Properties predicted by machine learning for known or invented materials (not calculations)

compound; space group; functional; result
interface between tin(100) and SnO2-terminated barium stannate (001); -; ML-r²SCAN+rVV10 with HSE06 band edges; E_c − E_F at the interface -0.2 eV
Hf3Mg3Zr5BiSb6; R-3m; ML-r2SCAN meta-GGA; ω_p 2.9 eV